Calculated results with some random noise added

alpha-alumina [#167], substitutional C impurity at the O site paired with a substitutional Ga impurity at the Al site by approximate DFT-HSE06 (remark: C_O–Ga_Al(+6) may not be converged; C_O–Ga_Al(+4) may not be converged) => transition level ε(+6/+4) measured from the VBM 1.13 eV
beta-Ga2O3 [C2/m], Li on Ga's site next to interstitial Li by approximate DFT-HSE06 => transition level ε(+1/0) measured from the VBM 0.94 eV